A fitted model's guesses for possibly hypothetical materials (not first-principles results)

When neutral V_Se in SrCd2Se6 (P-31m, no. 162) (under selenium-rich conditions) is calculated with ML-r²SCAN, the defect formation energy is 0.49 eV.